Machine-learning estimates, not calculations

According to ML-predicted r2SCAN+rVV10, a Zn(0001) coating on HfGeO<sub>4</sub>(001) (scheelite structure) (remark: this method failed a lab check: a work of adhesion's change between two substrates) has a work of separation of 0.38 J/m².
At the ML-predicted r2SCAN+rVV10 level, AuSn(10-10) on WSi<sub>2</sub>(001) shows a work of separation of 1.72 J/m².
According to ML-predicted r2SCAN+rVV10, Ag(111) on AlF3(11−20) (rhombohedral trifluoride structure) (remark: this method failed a lab check: a work of adhesion's change between two substrates) has a work of separation of 0.28 J/m².
According to ML-predicted r2SCAN+rVV10, CoGe(110) on NiAs(10-11) has a work of separation of 2.97 J/m².
According to ML-predicted r2SCAN+rVV10, NbRh<sub>3</sub>(100) on CdTe(110) (remark: this method failed a lab check: work of separation) has a work of separation of 2.15 J/m².
At the ML-predicted r2SCAN+rVV10 level, TmIn<sub>3</sub>(100) on NbB(010) shows a work of separation of 4.03 J/m².
According to ML-predicted r2SCAN+rVV10, P63/mmc Re(10-10) on Fm-3m Al(100) has a work of separation of 4.36 J/m².
At the ML-predicted r2SCAN+rVV10 level, ZnTe(110) on MnPS<sub>3</sub>(001) shows a work of separation of 0.2 J/m².
According to ML-predicted r2SCAN+rVV10, Bi<sub>2</sub>Al<sub>4</sub>O<sub>9</sub>(001) on RuS<sub>2</sub>(100) has a work of separation of 0.65 J/m².
At the ML-predicted r2SCAN+rVV10 level, CrO<sub>2</sub>(100) on Ni<sub>3</sub>B(010) shows a work of separation of 2.51 J/m².
At the ML-predicted r2SCAN+rVV10 level, P-3m1 Sc2C(01-11) on P4/mmm CoPt(001) shows a work of separation of 3.68 J/m².
At the ML-predicted r2SCAN+rVV10 level, TeO<sub>3</sub>(0001) on BeSiN<sub>2</sub>(100) shows a work of separation of 3.18 J/m².
At the ML-predicted r2SCAN+rVV10 level, an Ag(111) coating on Sc-terminated ScB<sub>2</sub>(11−21) (aluminium diboride structure) (remark: this method has passed no lab check, and failed one on pairs that react) shows a work of separation of 1.75 J/m².
At the ML-predicted r2SCAN+rVV10 level, WSi<sub>2</sub>(001) on SrZrN<sub>2</sub>(10-14) (remark: this method failed a lab check: work of separation) shows a work of separation of 1.3 J/m².
At the ML-predicted r2SCAN+rVV10 level, Nb(110) on BaAgP(10-10) (remark: this method failed a lab check: work of separation) shows a work of separation of 2 J/m².
According to ML-predicted r2SCAN+rVV10, ZrRu(100) on Ca<sub>4</sub>Bi<sub>2</sub>O(001) (remark: this method failed a lab check: work of separation) has a work of separation of 2.21 J/m².
At the ML-predicted r2SCAN+rVV10 level, Fm-3m HoTe(100) on P63/mmc MnSb(10-10) shows a work of separation of 0.95 J/m².
According to ML-predicted r2SCAN+rVV10, MoP(0001) on TlInS<sub>2</sub>(0001) (remark: this method failed a lab check: work of separation) has a work of separation of 1.06 J/m².
According to ML-predicted r2SCAN+rVV10, ZrTe<sub>3</sub>(10-1) on TiRe(110) has a work of separation of 2.73 J/m².
At the ML-predicted r2SCAN+rVV10 level, P63/mmc PdTe(10-10) on C2/m Y2Si2O7(010) (remark: this method failed a lab check: work of separation) shows a work of separation of 0.48 J/m².
According to ML-predicted r2SCAN+rVV10, MoC(10-10) on YNiSb(110) (remark: this method failed a lab check: work of separation) has a work of separation of 3.03 J/m².
At the ML-predicted r2SCAN+rVV10 level, Cu<sub>2</sub>SnTe<sub>3</sub>(010) on CsICl<sub>2</sub>(01-12) (remark: this method failed a lab check: work of separation) shows a work of separation of 0.29 J/m².
According to ML-predicted r2SCAN+rVV10, I4/mmm TiAl3(001) on C2/m NbSb2(20-1) has a work of separation of 2.44 J/m².
At the ML-predicted r2SCAN+rVV10 level, Cr<sub>3</sub>C<sub>2</sub>(001) on TiIr<sub>3</sub>(110) shows a work of separation of 5.48 J/m².